ML-r²SCAN predicts that a neutral Ru vacancy defect in MgPd$_{5}$RuScTa [P6$_{3}$mc, no. 186] (Ru-rich) has an E$_{form}$ of 1.15 eV.

ML-r2SCAN+rVV10 predicts that a neutral O vacancy in LiCaPO4 [P61] (O-rich) has an E$_{form}$ of 5.22 eV.

ML-HSE gives a neutral O vacancy in CsInO2 [R-3m] (O-rich) an E$_{form}$ of 4.42 eV.

ML-r2SCAN+rVV10 gives a neutral Te vacancy defect in As$_{6}$Ga$_{3}$In$_{4}$LiTe$_{2}$ [P$\bar{4}$m2, no. 115] (Te-rich) an E$_{form}$ of 2.27 eV.